# Estimates from a network trained on simulations for known or invented materials (not simulated directly)

ML-r2SCAN run on amorphous Al40Y30Sb30 oxide (remark: a learned potential made the glass) finished: predicted band gap including tail states = 3.45 eV
ML-r2SCAN+rVV10 run on a-Bi22Te78 (remark: a learned potential made the glass) finished: E = 20.6 GPa